HfGe15Te8Se8 (P1) / ML-r2SCANh / predicted VBM–CBM gap 1.07 eV
Bi3AuO6 (Cmc2_1, no. 36) / ML-r2SCAN meta-GGA / predicted VBM–CBM gap 1.73 eV